Task: estimate the ML-r2SCAN+rVV10 result for monolayer Bi2Se3 on Co(0001).
Answer: unrelaxed work of separation W_sep 1.94 J/m2

Task: estimate the ML-r2SCAN+rVV10 with HSE06 band edges result for P-4m2 AlInAs2(100) [zincblende (110)] on R-3c AlF3(10-14).
Answer: valence band discontinuity ΔEv (positive if higher in AlInAs2) 6.85 eV

Task: estimate the ML-r2SCAN+rVV10 result for a t-ZrO2 (001)/LuIr2 (100) stack (remark: this method failed a lab check).
Answer: work of separation W_sep 2.51 J/m2

Q: What does ML-r2SCAN+rVV10 give for glassy 85.2Nb2O5·14.8TiO2 (remark: a learned potential made the glass)?
A: The formation energy per atom is -2.87 eV atom⁻¹.

Task: estimate the ML-r2SCAN+rVV10 with HSE06 band edges result for I-42d AgInTe2(001) on Fm-3m LaP(100).
Answer: valence band discontinuity ΔEv (positive if higher in AgInTe2) -0.06 eV

Task: estimate the ML-r2SCAN with HSE06 band edges result for GdSi on O-terminated diamond(001) (remark: this method failed a lab check; 4f levels left out).
Answer: electron barrier height 3.13 eV

Task: estimate the ML-r2SCAN result for Sc2Si3N4 (C2/m).
Answer: ρ(300 K) 32.9 μΩ·cm

Q: What does ML-HSE06 + SOC give for the In0.25Al0.125Ga0.625N/AlN interface on a (0001) GaN substrate (remark: this method failed a lab check)?
A: The valence band discontinuity ΔEv (positive if higher in In0.25Al0.125Ga0.625N) is 0.71 eV.

Q: What does ML-r2SCAN+U give for GaMoVF6 (C2)?
A: The hole eff. mass is 9.0 m_e.

Q: What does ML-r2SCAN+rVV10 give for an InSe (0001) (P-6m2)/Sb2Te3 (0001) stack (remark: this method failed a lab check)?
A: The work of separation W_sep is 0.24 J/m2.

Q: What does ML-r2SCAN give for Al4Zn2Ga3AgSb2 (P2_1/m)?
A: The estimated Eg is 0.00 eV.

Task: estimate the ML-r2SCAN with hybrid band edges result for the amorphous SrxMg1−xO (x = 0.8)/Ge interface (remark: a learned potential made the glass; this method failed a lab check).
Answer: conduction band discontinuity ΔEc (positive if higher in Sr0.8Mg0.2O1) 1.95 eV